Approximate values from a learned model for possibly hypothetical materials (not simulated directly).

Calculations on Sc6CuIn3 [P21/m] with ML-r2SCAN meta-GGA yield a bulk modulus of 72 GPa.
With ML-r2SCAN meta-GGA, we obtain for Ba3Co7Zn2 [R-3m] a shear modulus of 21 GPa.
Calculations on Hf12Ge19Ir22Rh2 [I4/mmm] with ML-r2SCAN meta-GGA yield a plasma frequency of 2.5 eV.
Calculations on a film of F-43m InAs(110) on Fm-3m K2PdCl6(110) with ML-r²SCAN+rVV10 with HSE06 band edges yield a valence offset (film less substrate) of 1.8 eV.
Calculations on glassy Zr70Co19Ni11 with ML-r2SCAN meta-GGA (remark: a learned potential made the glass) yield a density of 7.1 g/cm³.
Calculations on the GaAs1−xSbx (x = 0.3125)/InxGa1−xP (x = 0.125) heterojunction on a (110) In0.5Ga0.5As substrate with ML-HSE06 + spin-orbit coupling (remark: this method failed a lab check) yield an electron barrier from the first layer into the second of 0.1 eV.
Calculations on Ca2TaFeTe5 [P4/mmm] with ML-r2SCAN meta-GGA yield a shear modulus of 19 GPa.
Calculations on K3V2Bi3P2O20 [P-1] with ML-r2SCAN meta-GGA yield an energy of formation of -2.0 eV per atom.
With ML-r2SCAN meta-GGA, we obtain for Er2TaNb2Fe2Pd [P-62m] an energy of formation of -0.1 eV per atom.
With ML-HSE06 hybrid DFT, we obtain for Te3SeI12Cl4 [Pmn2_1] an estimated band gap of 1.9 eV.
Calculations on Fm-3m YSe(100) on P4/nmm SnO(001) with ML-r²SCAN+rVV10 with HSE06 band edges (remark: this method failed a lab check) yield an electron barrier of -0.3 eV.
Calculations on SrCuZnGe2 [I-4m2] with ML-r2SCAN meta-GGA yield a bulk modulus of 74 GPa.
Calculations on a (111)-oriented surface of MnNC [P2_12_12] with ML-r2SCAN meta-GGA yield an adsorption energy of H by r2SCAN of -0.7 eV.
Calculations on H22C5N2O5 [P2_1/m] with ML-r²SCAN, without spin-orbit coupling, over all directions yield a mean electron mass of 1.0 electron masses.
With ML-r²SCAN+rVV10, we obtain for AuPS2 [Pm] (300 K) an isotopically pure lattice thermal conductivity of 12 W/(m K).
With ML-r2SCAN meta-GGA, we obtain for Ba4AmO5 [I4] a shear modulus of 36 GPa.